# A fitted model's guesses for possibly hypothetical materials

At the ML-r2SCAN+rVV10 level, monoclinic CsBa2SmMn2Te6 (P2_1) (remark: 4f moments left out) shows a net magnetization of 0.00 T.

At the ML-r²SCAN level, orthorhombic Pt3Mn2As (Cmmm) shows an imaginary part of the interband dielectric function at 3 eV of 17.

At the ML-r2SCAN+U shifted to the HSE06 gap level, triclinic Ca12Ti8O27 (P-1) shows a limiting efficiency of a 0.5-micrometre-thick solar cell based on the direct absorption spectrum of 24 %.

According to ML-r2SCAN+rVV10 shifted to the HSE06 gap, trigonal CsK3Pa4Ag4Te12 (P3m1) has a Δn(589 nm) of 0.4.

At the ML-r²SCAN level, orthorhombic ZnMg2GaSn2 (Ibam) shows an E_coh (SOC) of 2.3 eV atom⁻¹.

According to ML-HSE, orthorhombic Cr3O8 (Pnnm) has an index of refraction of 2.3.

According to ML-r²SCAN, orthorhombic Y2InGaPd2 (Cmmm) has a Pugh's ratio B/G of 2.7.

At the ML-r²SCAN level, tetragonal Rh4AgInGa2 (P4/mmm) shows an imaginary part of the interband dielectric function at 1 eV of 22.

At the ML-r2SCAN+rVV10 shifted to the HSE06 gap level, triclinic Sb22H20N6O10Zn (P-1) shows an energy at which direct absorption first reaches 10 per micrometre of 3.1 eV.

At the ML-r²SCAN level, BaLaBS4 (P21/m) (at 300 K) shows a lattice thermal conductivity (kL) of 1.0 W/mK.

According to ML-r²SCAN, trigonal Tl2Pb2Ge2O7 (P-3) has an in-plane electron effective mass m*ab of 0.5 m₀.

At the ML-DD-r2SCANH with spin-orbit coupling level, triclinic Ta2WSe2O14 (P-1) shows a minimum direct energy gap less the fundamental gap with the dielectric-dependent hybrid DD-r²SCANH of 0.04 eV.

At the ML-r²SCAN level, rhombohedral La8BiAu4 (R-3m) shows a spectral extent of optical hyperbolicity of 0.00 eV.

At the ML-r²SCAN level, CsCu3O6 (P-3m1) shows a density of 4.0 g/cm³.

At the ML-r²SCAN level, La6Zn2Ga (Fmmm) shows a ρ·λ of 20 ×10⁻¹⁶ Ω m².

At the ML-r2SCAN + SOC level, monoclinic Cs2MoO4 (cesium molybdate) (C2/m) shows a k-linear conduction-band spin-splitting coefficient of 0.000 eV Å.

At the ML-r2SCAN + SOC level, rhombohedral KBi(CrO4)2 (R32) shows a spin-orbit-induced spin splitting in the conduction band of 34 meV.

At the ML-r²SCAN level, the (100) face of olivine-type Ca2GeS4 shows a direction-averaged surface stress (tensile positive) of -0.2 N/m.

At the ML-r²SCAN level, monoclinic La2Ni3RhSn4 (Cm) shows an elastic stiffness C12 of 59 GPa.

According to ML-r²SCAN, tetragonal Ca2FeTi3Ge4 (P-4m2) has an elastic stiffness C66 of 61 GPa.

According to ML-r2SCAN+rVV10, Th3Mo2F (Cmcm) has an imaginary part of the interband dielectric function at 5 eV of 9.

At the ML-r²SCAN level, hexagonal Ca6CoN5 (P6_3/mcm) shows an estimated aV (lowest direct gap) of 0.7 eV.

At the ML-r2SCAN+rVV10 level, the (10-2) face of monoclinic Mg3Mn3Ga2HgS10 (P2_1/m) shows an occupied surface-state energy relative to the VBM of 0.27 eV.

At the ML-r2SCAN shifted to the HSE06 gap level, monoclinic SrPrLu2BiO7 (P2_1) shows a 589 nm refractive index of 2.2.